These calculated values have been blurred a little, so none is exact

1. ZnSe (space group F-43m), Al migration by the interstitial mechanism, zinc-blende, charge +1: approximate r2SCAN meta-GGA migration barrier for 3D diffusion 0.94 eV
2. wurtzite GaN (space group P63mc, hexagonal), native gallium interstitial: approximate HSE06 hybrid DFT E(3+/2+) - E_VBM 1.95 eV
3. diamond-cubic Ge (space group Fd-3m, cubic), complex formed by a single vacancy and a single vacancy: approximate HSE06 hybrid DFT E(2-/3-) - E_VBM 0.58 eV
4. 2H-WS2 (space group P63/mmc), Cl on S's site next to O on S's site: approximate HSE06 hybrid DFT E_b for Fermi energy at the valence band edge (positive if bound) -0.11 eV
5. cubic BN (space group F-43m, cubic), cobalt hopping between interstitial positions, zinc-blende, singly positive, unpaired electrons: 2: approximate HSE06 hybrid DFT migration barrier for 3D diffusion 1.52 eV
6. hexagonal AlN (space group P63mc, hexagonal), zinc hopping between interstitial positions, wurtzite, doubly positive: approximate HSE06 hybrid DFT migration energy barrier E_m parallel to the (0 0 1) plane 1.11 eV
7. polar orthorhombic HfO2 (space group Pca21, orthorhombic), complex formed by an interstitial hydrogen atom and aluminum at the hafnium position: approximate HSE06 hybrid DFT E_b for neutral pair from neutral constituents (positive if bound) 5.42 eV
8. cubic diamond (C), complex formed by substitutional sulfur and substitutional germanium: approximate HSE06 hybrid DFT E_b for Ge_C^{0} + S_C^{-} → (Ge_C–S_C)^{-} (positive if bound) 0.04 eV